Output of a DFT surrogate for real and hypothetical materials (not simulated directly)

ML-r2SCAN meta-GGA run on Cr₂(SeO₃)₃ (P6₃/m), neutral Se vacancy (V_Se), Se-rich finished: energy of formation = 3.7 eV
an ML model of a dielectric-dependent hybrid + SOC run on β-Al₂O₃/β-Al₀.₅Ga₁.₅O₃ interface, pseudomorphic on β-Al₀.₂₅Ga₁.₇₅O₃(010) (remark: this method failed a lab check) finished: valence band discontinuity ΔEv (positive if higher in β-Al₂O₃) = -0.2 eV
ML-r2SCAN meta-GGA run on Sn₃P(101̄3) slab (P6₃/mmc) finished: E_vac − EF = 4.3 eV
ML-r2SCAN+rVV10 run on CaIn₂SSe₃ (P1) finished: estimated energy band gap = 2.1 eV
an ML model of a dielectric-dependent hybrid + SOC run on β-Al₁.₅Ga₀.₅O₃/β-AlGaO₃ interface, pseudomorphic on β-Ga₂O₃(001) (remark: this method failed a lab check) finished: conduction band discontinuity ΔEc (positive if higher in β-AlGaO₃) = -0.4 eV
ML-r2SCAN+rVV10 run on ZnBe₃Te₄ (Pmmm) finished: estimated energy band gap = 1.3 eV
ML-r2SCAN+rVV10 run on 1L WSSe (Se side down) on a Co(0001) electrode finished: unrelaxed work of adhesion = 0.9 J/m^2
ML-DD-r2SCANH with spin-orbit coupling run on AlCoO₃ (P6₃/mmc) finished: estimated energy band gap = 4.4 eV
ML-DD-RSH-CAM run on Ge₅Si₁₁ (P1), Sb dopant on a Ge site (Sb_Ge) (remark: further charges may be stable) finished: (0/-) charge transition level above the VBM = 1.3 eV
ML-r2SCAN meta-GGA run on Cs3Sc7O9Te3 (P63cm) finished: bulk elastic modulus = 53 GPa
ML-r2SCAN meta-GGA run on Zr₁₀FeN₇(110) slab (P4/mmm) finished: E_vac − EF = 3.0 eV
ML-r2SCAN meta-GGA run on Ga₇Te₃(311̄) slab (C2/m) finished: r²SCAN adsorption energy of OH = -0.4 eV
ML-r2SCAN and r2SCAN+rVV10 run on Li2BeI4 (I-4) finished: total (electronic + ionic) dielectric constant = 5.4
ML-HSE06 + SOC run on In₀.₆₈₇₅Ga₀.₃₁₂₅As/Ge interface, pseudomorphic on InP(001) (remark: this method failed a lab check) finished: conduction band discontinuity ΔEc (positive if higher in Ge) = 0.2 eV
ML-GW (G0W0 from r2SCAN) run on RbHoO₂ (R3̄m) (remark: 4f levels left out) finished: estimated energy band gap = 5.9 eV
ML-HSE06 with spin-orbit coupling where it matters, over all directions run on KLi₂Sb (Fm3̄m) finished: electron effective mass = 0.4 m_0